Estimated by a model fitted to DFT

[surrogate r2SCAN+rVV10] P4/nmm SmSF(001) on Fd-3m Si(111): W_sep = 1.3 J/m2